Sm$_{2}$Ag$_{2}$O$_{2}$TeS in P4mm by ML-r2SCAN meta-GGA → valence-band hole effective mass 0.59 m_0
lithium holmium tungsten oxide LiHoW$_{2}$O$_{8}$ in P2/c, O self-interstitial, in the growth environment that most promotes this defect by ML-r2SCAN with HSE06 band edges (remark: further charges may be stable) → formation energy with the Fermi level at midgap 2.63 eV